- In0.4375Ga0.5625As/GaAs0.875Sb0.125 on InP(001): ML-HSE06 + SOC (remark: this method failed a lab check) CBM of GaAs0.875Sb0.125 relative to In0.4375Ga0.5625As 0.17 eV
- AlAs0.3125P0.6875–In0.0625Ga0.9375P heterointerface on a (001) Al0.375Ga0.625P substrate: ML-HSE06 + SOC (remark: this method failed a lab check) VBM of AlAs0.3125P0.6875 relative to In0.0625Ga0.9375P -0.34 eV
- Ce(001) on ZrO2(111) (baddeleyite structure): ML-r2SCAN+rVV10 with HSE06 band edges Schottky barrier height for electrons 0.75 eV
- C14H16CdN2O6S (C2/c, No. 15), migration of the oxygen vacancy, ion charge: -2, path: the easiest: ML-HSE06 on a learned potential's paths migration barrier 1.08 eV
- Sr-terminated orthorhombic perovskite-type SrHfO3 (010)/Pb (111) interface: ML-r2SCAN+rVV10 with HSE06 band edges Schottky barrier height for electrons 2.75 eV
- amorphous Ga50Zn46W4 oxide: ML-r2SCAN (remark: a learned potential made the glass) static relative permittivity 12.4
- Na2Se (111)/zinc-blende BN (110): ML-r2SCAN+rVV10 (remark: this method failed a lab check) separation work 0.31 J m⁻²
- AuFeTa4 (I422, No. 97): ML-r2SCAN E_f -0.02 eV atom⁻¹
- LaGa5Sn (P4/nmm): ML-r2SCAN E_f -0.29 eV atom⁻¹
- PtCo3Sc4 (Pmmm, No. 47), (111) surface: ML-r2SCAN work function Φ 3.56 eV
- largely disordered Mn3Cu on amorphous Al2O3 with 7 O/nm² between them: ML-r2SCAN (remark: a learned potential made the glass) work per unit area to separate the interface without relaxation 1.92 J m⁻²
- glassy Al-Ta-Si-O (cation ratio Al:Ta:Si = 50:44:6): ML-HSE06 (remark: a learned potential made the glass) predicted band gap including tail states 4.89 eV
- Mn3N (P6322, No. 182): ML-r2SCAN compression modulus 98 GPa
- Cs2HfAg3PSe6 (Pnma): ML-r2SCAN+rVV10 m_e* 0.83 m_e
- MgAu (100)/BaGa4O7 (110) (C2/c) stack, fit 2: ML-r2SCAN+rVV10 with HSE06 band edges (remark: this method failed a lab check) Schottky barrier height for electrons 0.19 eV
- NpCs2F8 (I4/mmm, No. 139): ML-r2SCAN+U effective mass (holes) 29.4 m_e
- Bi2GaAg3 (Ibam, No. 72), (010) surface: ML-r2SCAN+rVV10 work function Φ 4.29 eV
- β-Ga2O3/β-Al1.5Ga0.5O3 on β-Ga2O3(−201): an ML model of a dielectric-dependent hybrid + SOC (remark: this method failed a lab check) CBM of β-Al1.5Ga0.5O3 relative to β-Ga2O3 1.21 eV
- Au6AgPd (P4/mmm, No. 123): ML-r2SCAN compression modulus 151 GPa
- PdSn4/AlP (110): ML-r2SCAN areal energy density of the interface 0.87 J m⁻²
- amorphous C67B21Zr12 at 2.040 g/cm³: ML-r2SCAN+rVV10 (remark: a learned potential made the glass) Young's modulus 190 GPa
- Ti2Ga3 on CdSe(0001): ML-r2SCAN areal energy density of the interface 0.31 J m⁻²
- V2Sb (Pm, No. 6): ML-r2SCAN plasma frequency 1.31 eV
- In2BaAs2 (P21/c, No. 14), carriers: holes: ML-HSE06 with spin-orbit coupling where it matters, averaged at 300 K, over all directions HSE06 mean hole effective mass m_h* 0.66 m_e
- Au2CuY4La2 (C2, No. 5): ML-r2SCAN+rVV10 shear modulus 19.8 GPa
- ZnK2I4 (P21/m, No. 11), (001) surface, from the bulk band edges: ML-HSE06 valence band maximum below the vacuum level 5.90 eV
- Ba3P2 (C2/m): ML-r2SCAN+rVV10 effective mass (holes) 1.12 m_e
- single-layer phosphorene/RhTe2: ML-r2SCAN+rVV10 with HSE06 band edges (remark: this method failed a lab check) Schottky barrier height for electrons 1.08 eV
- SnRu3Ti2 (P4/mmm, No. 123), (102) surface: ML-r2SCAN surface energy σ 2.39 J m⁻²
- Cmcm HfSi2(010) on Pmn21 Cu3PSe4(010): ML-r2SCAN+rVV10 with HSE06 band edges (remark: this method failed a lab check) Schottky barrier height for electrons 0.56 eV
- Si3Ge (112) [diamond structure (110)]/SnO2 (110) heterojunction: ML-r2SCAN+rVV10 with HSE06 band edges VBM of Si3Ge relative to SnO2 3.02 eV
- GaAsO4 (Cmcm), interstitial As, in the growth that favours it most: ML-r2SCAN with HSE06 band edges (remark: further charges may be stable) defect formation energy with E_F halfway between the VBM and CBM 2.77 eV